Crystal & Theory & Remark & Hole barrier from the first layer into the second [eV] \\
\hline
In0.375Ga0.625As0.8125Sb0.1875/Al0.375In0.625As heterojunction on InP(001) & ML-HSE06 + SOC & this method failed a lab check & 0.39 \\
In0.4375Al0.3125Ga0.25P/Al0.375Ga0.625As0.1875P0.8125 heterojunction on GaAs(001) & ML-HSE06 + SOC & this method failed a lab check & -0.21 \\
Ga0.75In0.25N/Ga0.25Al0.75N heterojunction on GaN(10−10) & ML-HSE06 + SOC & this method failed a lab check & 0.66 \\
GaSb0.6875As0.3125/In0.25Al0.75P0.5Sb0.5 heterojunction on CdS0.4375Se0.5625(110) & ML-HSE06 + SOC & this method failed a lab check & 0.55 \\
In0.375Ga0.625As0.6875Sb0.3125/InP0.75As0.25 heterojunction on GaAs0.125Sb0.875(001) & ML-HSE06 + SOC & this method failed a lab check & 0.53 \\
In0.3125Al0.6875P0.5Sb0.5/Al0.625Ga0.375As0.4375Sb0.5625 on In0.5625Ga0.4375As(001) & ML-HSE06 + SOC & this method failed a lab check & -0.19 \\
indium phosphide/Ge0.5625Si0.4375 heterojunction on InP(110) & ML-HSE06 + SOC & this method failed a lab check & -0.79 \\
gallium arsenide/Al0.9375In0.0625As heterojunction on InP(001) & ML-HSE06 + SOC & this method failed a lab check & 0.55 \\
ZnTe0.125S0.875/Zn0.5625Mg0.4375S0.625Se0.375 heterojunction on GaAs(001) & ML-HSE06 + SOC & this method failed a lab check & 0.68 \\
GaSb0.3125As0.6875/In0.6875Ga0.3125As0.6875Sb0.3125 heterojunction on InP(110) & ML-HSE06 + SOC & this method failed a lab check & -0.18 \\
Ga0.5In0.5P/indium arsenide heterojunction on InP(001) & ML-HSE06 + SOC & this method failed a lab check & -0.40 \\
GaSb0.5625As0.4375/indium phosphide heterojunction on In0.625Al0.375As(001) & ML-HSE06 + SOC & this method failed a lab check & 0.82 \\
Cd0.25Zn0.75Te/gallium antimonide heterojunction on In0.535Al0.465As(110) & ML-HSE06 + SOC & this method failed a lab check & -0.73 \\
In0.125Ga0.875As0.8125P0.1875/In0.1875Al0.5Ga0.3125P heterojunction on GaAs(001) & ML-HSE06 + SOC & this method failed a lab check & 0.61 \\
In0.125Al0.6875Ga0.1875As/Ga0.6875In0.3125P heterojunction on AlAs0.0625P0.9375(001) & ML-HSE06 + SOC & this method failed a lab check & 0.22 \\
AlSb0.5As0.5/In0.5Al0.1875Ga0.3125As heterojunction on InP(001) & ML-HSE06 + SOC & this method failed a lab check & 0.07 \\